Surrogate-model predictions

At the ML-HSE06 level, vanadium migration by the vacancy mechanism in SiC in F-43m (3C, on Si's site, paired with a vacancy of Si, charge -2) shows a migration barrier of 3.93 eV. According to estimated r2SCAN, Mn migration by the vacancy mechanism in BAs in F-43m (zinc-blende, on B's site, paired with a vacancy of B, charge -1) has a migration barrier of 3.57 eV. At the estimated r2SCAN level, interstitial iron diffusion in diamond-cubic carbon in Fd-3m, #227 (singly positive) shows a migration barrier of 0.98 eV. According to ML-predicted HSE06, I migration by the vacancy mechanism in HfSiO4 in I41/amd (zircon-type, on O's site, paired with a vacancy of O, charge +1) has a migration barrier of 4.48 eV. According to ML-HSE06, interstitial carbon diffusion in rutile germania in P42/mnm, #136 (net charge +4) has a migration barrier of 1.33 eV. At the surrogate r2SCAN level, interstitial zinc diffusion in tetragonal zirconium dioxide in P42/nmc, #137 (net charge 0) shows a migration barrier of 1.28 eV. At the ML-estimated HSE06 level, vacancy-assisted diffusion of substitutional gold on germanium sites in diamond-cubic germanium in Fd-3m, #227 (singly negative) shows a migration barrier of 1.14 eV. According to ML-estimated r2SCAN, interstitial carbon diffusion in zinc-blende ZnTe in F-43m, #216 (net charge 0) has a migration barrier of 0.56 eV. At the ML-estimated r2SCAN level, interstitial titanium diffusion in rhombohedral yttrium oxyfluoride in R-3m, #166 (doubly positive) shows a migration barrier of 1.74 eV. According to estimated HSE06, interstitial ruthenium diffusion in zinc-blende indium phosphide in F-43m, #216 (doubly positive) has a migration barrier of 1.43 eV. According to surrogate HSE06, Si migration by the vacancy mechanism in GaSb in F-43m (zinc-blende, on Ga's site, paired with a vacancy of Ga, charge +2) has a migration barrier of 2 eV. According to ML-HSE06, interstitial silicon diffusion in zinc-blende gallium phosphide in F-43m, #216 (doubly negative) has a migration barrier of 1.07 eV. According to ML-predicted r2SCAN, vacancy-assisted diffusion of substitutional tungsten on beryllium sites in wurtzite beryllium oxide in P63mc, #186 (singly negative) has a migration barrier of 2.6 eV.